ZrSi2O6 (100) (C2/c, monoclinic) was studied in ML-r2SCAN, where its mean tensile surface stress (τ11 + τ22)/2 equals -0.6 N/m. CaSe2 (101) (I4/mcm, tetragonal) was studied in ML-r2SCAN, where its mean tensile surface stress (τ11 + τ22)/2 equals 0.7 N/m. Fe(AsF4)F (101) (C2/c, monoclinic) was studied in ML-r²SCAN+U, where its mean tensile surface stress (τ11 + τ22)/2 equals 0.2 N/m. Within ML-r²SCAN+rVV10, BaScCuSe3 (010) (Cm, monoclinic) is found to have a mean tensile surface stress (τ11 + τ22)/2 of 0.5 N/m. Within ML-r2SCAN, AuPd5 (110) (C2/m, monoclinic) is found to have a mean tensile surface stress (τ11 + τ22)/2 of 1.9 N/m. GdAu2 (110) (Imma, orthorhombic) was studied in ML-r2SCAN, where its mean tensile surface stress (τ11 + τ22)/2 equals 1.0 N/m. Ba4Si3O10 (010) (Cm, monoclinic) was studied in ML-r2SCAN, where its mean tensile surface stress (τ11 + τ22)/2 equals 0.4 N/m. Within ML-r2SCAN, SrMo6Te8 (10-11) (R-3, rhombohedral) is found to have a mean tensile surface stress (τ11 + τ22)/2 of 0.2 N/m. Rh3Al2S (110) (I4/mmm, tetragonal) was studied in ML-r2SCAN, where its mean tensile surface stress (τ11 + τ22)/2 equals 2.2 N/m. The (10-2) surface of Y3SbSe6 (P21/m) was studied in ML-r²SCAN+rVV10, where its mean tensile surface stress (τ11 + τ22)/2 equals 0.5 N/m. The (100) surface of Sr11Er4Be3Te20 (Cc) was studied in ML-r²SCAN+rVV10, where its mean tensile surface stress (τ11 + τ22)/2 equals 0.2 N/m. Ca8Al3 (010) (P-1, triclinic) was studied in ML-r2SCAN, where its mean tensile surface stress (τ11 + τ22)/2 equals 0.5 N/m.